Estimates from a network trained on simulations for possibly hypothetical materials (not simulated directly)

* amorphous Zn48Cr29In23 oxide: ML-r²SCAN+rVV10 (remark: a learned potential made the glass) ΔEf -1.93 eV/atom
* glassy In0.82Ba0.18O1.41: ML-r²SCAN+rVV10 (remark: a learned potential made the glass) ΔEf -1.96 eV/atom
* glassy Pb0.67Nb0.22Ta0.11O1.5: ML-r²SCAN+rVV10 (remark: a learned potential made the glass) ΔEf -2.04 eV/atom
* amorphous Ge49N47Ta4: ML-DFT (r2SCAN) (remark: a learned potential made the glass) ΔEf -0.15 eV/atom
* glassy Zr0.82Ta0.18O2.09: ML-r²SCAN+rVV10 (remark: a learned potential made the glass) ΔEf -3.54 eV/atom
* amorphous W69B14Fe17: ML-DFT (r2SCAN) (remark: a learned potential made the glass) ΔEf 0.27 eV/atom
* glassy Zn0.57Ge0.37In0.06O1.4: ML-r²SCAN+rVV10 (remark: a learned potential made the glass) ΔEf -1.67 eV/atom
* glassy Nb0.64Mg0.15Si0.13K0.08O2.05: ML-r²SCAN+rVV10 (remark: a learned potential made the glass) ΔEf -2.87 eV/atom
* melt-quenched amorphous Co0.69Al0.12Cr0.1Ta0.09: ML-DFT (r2SCAN) (remark: a learned potential made the glass) ΔEf 0.06 eV/atom
* amorphous W76Si24: ML-DFT (r2SCAN) (remark: a learned potential made the glass) ΔEf 0.21 eV/atom
* 89In₂O₃–11Ta₂O₅ glass (mol%): ML-r²SCAN+rVV10 (remark: a learned potential made the glass) ΔEf -1.97 eV/atom
* glassy La0.36Ti0.33Nb0.2Ta0.11O1.98: ML-r²SCAN+rVV10 (remark: a learned potential made the glass) ΔEf -3.41 eV/atom
* glassy silicon-nitrogen-hydrogen (39 at.% Si, 40 at.% N and 21 at.% H, mass density 2.284 g cm⁻³): ML-r²SCAN+rVV10 (remark: a learned potential made the glass) ΔEf -0.72 eV/atom
* glassy boron-hydrogen (33 at.% B and 67 at.% H, mass density 1.579 g cm⁻³): ML-r²SCAN+rVV10 (remark: a learned potential made the glass) ΔEf -0.37 eV/atom
* glassy silicon-carbon-hydrogen (13 at.% Si, 41 at.% C and 46 at.% H, mass density 2.284 g cm⁻³): ML-r²SCAN+rVV10 (remark: a learned potential made the glass) ΔEf 0.10 eV/atom
* glassy silicon aluminum oxynitride (Al/(Si+Al) = 0.26, N/(N+O) = 0.66): ML-r²SCAN+rVV10 (remark: a learned potential made the glass) ΔEf -1.71 eV/atom
* glassy Sn0.07Ge0.15Te0.09Se0.69: ML-r²SCAN+rVV10 (remark: a learned potential made the glass) ΔEf -0.12 eV/atom
* glassy Mg-C (40 at.% C, balance Mg, mass density 2.539 g cm⁻³): ML-r²SCAN+rVV10 (remark: a learned potential made the glass) ΔEf 0.22 eV/atom
* glassy Hf0.31As0.05Se0.64: ML-r²SCAN+rVV10 (remark: a learned potential made the glass) ΔEf -1.29 eV/atom
* glassy Lu0.76Sc0.24O1.5: ML-r²SCAN+rVV10 (remark: a learned potential made the glass) ΔEf -3.72 eV/atom
* glassy magnesium silicon calcium oxynitride (Si/(Mg+Si+Ca) = 0.09, Ca/(Mg+Si+Ca) = 0.04, N/(N+O) = 0.5): ML-r²SCAN+rVV10 (remark: a learned potential made the glass) ΔEf -1.76 eV/atom
* glassy aluminum silicon oxynitride (Si/(Al+Si) = 0.27, N/(N+O) = 0.44): ML-r²SCAN+rVV10 (remark: a learned potential made the glass) ΔEf -2.26 eV/atom
* glassy Zr0.43H0.57 (mass density 2.476 g cm⁻³): ML-r²SCAN+rVV10 (remark: a learned potential made the glass) ΔEf -0.47 eV/atom
* amorphous As57Ge15Te28: ML-r²SCAN+rVV10 (remark: a learned potential made the glass) ΔEf 0.11 eV/atom
* glassy B0.66Al0.32Zr0.02O1.51: ML-r²SCAN+rVV10 (remark: a learned potential made the glass) ΔEf -2.75 eV/atom
* amorphous Sn63Mg30Zn7 oxide: ML-r²SCAN+rVV10 (remark: a learned potential made the glass) ΔEf -2.03 eV/atom
* melt-quenched amorphous Co0.39Cu0.17Ti0.15B0.29: ML-DFT (r2SCAN) (remark: a learned potential made the glass) ΔEf -0.13 eV/atom
* glassy Si0.73Mg0.15Sr0.12O1.73: ML-r²SCAN+rVV10 (remark: a learned potential made the glass) ΔEf -3.03 eV/atom
* amorphous La46Zn29Y25 oxide: ML-r²SCAN+rVV10 (remark: a learned potential made the glass) ΔEf -3.18 eV/atom
* glassy silicon-nitrogen-hydrogen (25 at.% Si, 19 at.% N and 56 at.% H, mass density 1.970 g cm⁻³): ML-r²SCAN+rVV10 (remark: a learned potential made the glass) ΔEf -0.39 eV/atom
* glassy Y0.2Si0.36S0.44: ML-r²SCAN+rVV10 (remark: a learned potential made the glass) ΔEf -1.02 eV/atom
* glassy Sn0.69Mg0.23Ga0.08O1.73: ML-r²SCAN+rVV10 (remark: a learned potential made the glass) ΔEf -1.98 eV/atom